Estimates, from a fitted model

For each compound: ML-estimated atomic volume [Å^3]; ML-estimated θ_D [K]; ML-estimated heat conductivity [W/(m K)]; ML-estimated bulk modulus K [GPa]; ML-estimated modulus of rigidity [gigapascals]
Li$_{3}$InBi$_{2}$O$_{6}$ | 12.95 309 1.40 68 36.2
Cs$_{2}$ReI$_{6}$ | 42.0 96.5 0.55 11.8 5.9
KAgSiSe$_{3}$ | 26.9 176 0.461 23.6 11.2
VCaCuO$_{4}$ | 12.29 438 2.68 96 42.6
P42/nbc CsY(Se2O5)2 | 17.28 231 1.13 25.3 15.1
Ge2P2S6 | 23.0 223 2.84 17.7 12.0
Cu$_{9}$Te$_{4}$Cl$_{6}$O$_{14}$ | 16.30 250 1.66 41.4 21.3
BaFeAsF | 20.3 288 2.85 62 33.4
Mn2AsClO4 | 14.53 366 2.70 72 30.3
Pr$_{2}$FeSe$_{4}$ | 24.5 234 1.13 66 28.5
La3BS3O3 | 18.55 327 2.17 89 39.9
NaFe$_{2}$As$_{2}$HO$_{8}$ | 11.88 408 2.22 74 32.9
Ag$_{2}$H$_{5}$C$_{6}$Se$_{5}$SCl | 16.84 172 1.00 14.2 6.4
SrZnSnSe4 | 28.2 204 0.85 32.1 17.6
Ba$_{2}$PtTbO$_{6}$ | 14.59 362 2.89 144 66
NH$_{10}$SnHf$_{3}$Br$_{3}$ | 14.77 207 1.31 26.3 14.4